crystal	space group	system	method	result
Ca1 N2 O1 W1(210) surface	Pna2₁	-	ML-r2SCAN	ΔE_O* (r2SCAN) 0.87 eV
C4 Nb3 Zr1(100) surface	Pm3̄m	-	an ML model of the study of adsorption in HSE06+D4 (starting from r²SCAN's structures)	energy change on hydrogen adsorption using the HSE06 hybrid functional with Grimme's D4 dispersion -0.03 eV
Al1 Fe1 Ga1(001) surface	Pmmm	-	ML-RPBE	hydrogen adsorption energy calculated with the RPBE functional -0.40 eV
Ca2 O4 Sn1(100) surface	Pnma	-	ML-RPBE	carbon adsorption energy calculated with the RPBE functional 4.68 eV
GaGe	P6/mmm	(0001) surface	an ML model of the study of adsorption in HSE06+D4 (starting from r²SCAN's structures)	energy of adsorption of OH from the D4-corrected HSE06 hybrid functional -0.22 eV
Ni5 Zn3(0001) surface	R3̄m	-	ML-RPBE	RPBE adsorption energy of OH 0.01 eV
Ag1 Au1 Hf2(001) surface	Pmma	-	an ML model of the study of adsorption in HSE06 (starting from r²SCAN+rVV10's structures)	HSE06 adsorption energy of CO -0.70 eV
Hf2 N3 Nb2(0001) surface	R3̄m	-	ML-RPBE	oxygen adsorption energy calculated with the RPBE functional -1.97 eV
Fe1 Ir1 N6 Sr2(010) surface	P1̄	-	ML-RPBE	RPBE adsorption energy of OH -0.18 eV
YPtP	F-43m	(111) surface	an ML model of the study of adsorption in HSE06+D4 (starting from r²SCAN's structures)	energy change on hydrogen adsorption using the HSE06 hybrid functional with Grimme's D4 dispersion -0.79 eV
Fe4Co3	R-3m	(11-20) surface	an ML model of the study of adsorption in HSE06 (starting from r²SCAN's structures)	HSE06 adsorption energy of CO -1.68 eV
Al1 As3(112̄0) surface	R3̄m	-	an ML model of the study of adsorption in HSE06+D4 (starting from r²SCAN's structures)	energy change on nitrogen adsorption using the HSE06 hybrid functional with Grimme's D4 dispersion 0.54 eV